Estimates, from a fitted model

Columns: ML-estimated resistivity [μΩ-cm]; ML-estimated mean atomic volume [Å³]
V0.98Ta0.02 (Im-3m) is 26.6, 13.9
intermetallic YbIn4RhIr2 is 58, 19.2
TbSi4Ni9 is 75, 12.3
intermetallic Y3Rh4Sn4 is 83, 20
Y2Sb2Pt7 is 98, 18.5
BaRhO2 (R-3m) is 122, 16.3
LuB2Ir3 is 80, 13.0
Pt0.9Ge0.1 is 38.9, 15.0